rhombohedral NiS(02-21)/monoclinic As2Te3(100) stack by ML-r2SCAN+rVV10 (remark: this method failed a lab check) → ideal work of separation 0.5 J m-2
Amm2 La4O4Se3(110) on R-3 Ba2BiSbO6(11-20) by ML-r2SCAN+rVV10 (remark: this method failed a lab check) → ideal work of separation 1.1 J m-2
hexagonal Ti(0001)/monoclinic ZrSe3(001) stack by ML-r2SCAN+rVV10 (remark: this method failed a lab check) → ideal work of separation 3.1 J m-2
hexagonal Co(10-11)/cubic GaAs(111)B stack, lattice match 2 by ML-r2SCAN+rVV10 (remark: this method failed a lab check) → ideal work of separation 2.7 J m-2
pyrite-type PtAs2(100)/cubic Si(110) stack, lattice match 2 by ML-r2SCAN+rVV10 (remark: this method failed a lab check) → ideal work of separation 2.3 J m-2
C2/c Ta2O5(100) on Pn-3m SiC2N4(100), fit 3 by ML-r2SCAN+rVV10 (remark: this method failed a lab check) → ideal work of separation 1.3 J m-2
cubic RbF(100)/orthorhombic BaZnF4(010) stack by ML-r2SCAN+rVV10 (remark: this method failed a lab check) → ideal work of separation 0.4 J m-2
rhombohedral Bi(0001)/monoclinic In2Ge2O7(110) stack by ML-r2SCAN+rVV10 (remark: this method failed a lab check) → ideal work of separation 0.5 J m-2
P-3m1 La2O2S(0001) on P-3m1 MgO2H2(0001) by ML-r2SCAN+rVV10 (remark: this method failed a lab check) → ideal work of separation 0.5 J m-2
I41md NbP(001) on P-1 In4Sn3O12(001) by ML-r2SCAN+rVV10 (remark: this method failed a lab check) → ideal work of separation 3.6 J m-2
monoclinic Ni3Sn4(001)/orthorhombic MgSiN2(010) stack by ML-r2SCAN+rVV10 (remark: this method failed a lab check) → ideal work of separation 1.5 J m-2
cubic LaSe(100)/cubic KCl(100) stack by ML-r2SCAN+rVV10 (remark: this method failed a lab check) → ideal work of separation 0.3 J m-2
cubic CaSe(100)/tetragonal CdAs2(100) stack by ML-r2SCAN+rVV10 (remark: this method failed a lab check) → ideal work of separation 0.5 J m-2
cubic ZnSe(110)/Na2GeCl6(110) (Fm-3m) stack by ML-r2SCAN+rVV10 (remark: this method failed a lab check) → ideal work of separation 0.2 J m-2
tetragonal BaO2(001)/rock-salt KF(100) stack by ML-r2SCAN+rVV10 (remark: this method failed a lab check) → ideal work of separation 0.3 J m-2
tetragonal CrO2(100)/monoclinic CuAl(11-2) stack by ML-r2SCAN+rVV10 (remark: this method failed a lab check) → ideal work of separation 3.3 J m-2
tetragonal Ta2Si(101)/cubic LiCl(100) stack by ML-r2SCAN+rVV10 (remark: this method failed a lab check) → ideal work of separation 0.6 J m-2
M-LiTa3O8(010)/monoclinic Hf2Te(001) stack by ML-r2SCAN+rVV10 (remark: this method failed a lab check) → ideal work of separation 1.3 J m-2
hexagonal Zn(0001)/half-Heusler YPtSb(100) stack by ML-r2SCAN+rVV10 (remark: this method failed a lab check) → ideal work of separation 1.5 J m-2
cubic LiCl(100)/tetragonal InGaSb2(100) [zincblende (110)] stack by ML-r2SCAN+rVV10 (remark: this method failed a lab check) → ideal work of separation 0.2 J m-2
cubic Cu3Au(100)/tetragonal LaCuOSe(102) stack by ML-r2SCAN+rVV10 (remark: this method failed a lab check) → ideal work of separation 1.5 J m-2
orthorhombic Sb2Se3(101)/cubic SiGe(110) stack by ML-r2SCAN+rVV10 (remark: this method failed a lab check) → ideal work of separation 1.1 J m-2
Fm-3m TiC(100) on P3221 SiO2(10-10), fit 3 by ML-r2SCAN+rVV10 (remark: this method failed a lab check) → ideal work of separation 2.0 J m-2
cubic TaC(100)/trigonal TiS2(0001) stack by ML-r2SCAN+rVV10 (remark: this method failed a lab check) → ideal work of separation 1.2 J m-2
WO2(100) (P4_2/mnm)/zircon-type HfSiO4(101) stack, lattice match 3 by ML-r2SCAN+rVV10 (remark: this method failed a lab check) → ideal work of separation 0.8 J m-2
cubic K2Pt(111)/tetragonal CuGaSe2(103) stack by ML-r2SCAN+rVV10 (remark: this method failed a lab check) → ideal work of separation 0.8 J m-2
rock-salt MgO(100)/orthorhombic MgTi2O5(001) stack by ML-r2SCAN+rVV10 (remark: this method failed a lab check) → ideal work of separation 1.1 J m-2
orthorhombic IrGe(101)/cubic AlAs(110) stack by ML-r2SCAN+rVV10 (remark: this method failed a lab check) → ideal work of separation 1.8 J m-2
rhombohedral PdCoO2(01-15)/cubic BaS(100) stack by ML-r2SCAN+rVV10 (remark: this method failed a lab check) → ideal work of separation 1.3 J m-2
orthorhombic Sr2Ta2O7(010)/tetragonal Cu2ZnGeS4(110) stack by ML-r2SCAN+rVV10 (remark: this method failed a lab check) → ideal work of separation 0.6 J m-2
I-42d ZnSnAs2(110) on R-3m RbErO2(0001) by ML-r2SCAN+rVV10 (remark: this method failed a lab check) → ideal work of separation 0.4 J m-2
chalcopyrite AgAlTe2(101)/tetragonal AlInP2(001) [zincblende (100)] stack by ML-r2SCAN+rVV10 (remark: this method failed a lab check) → ideal work of separation 0.7 J m-2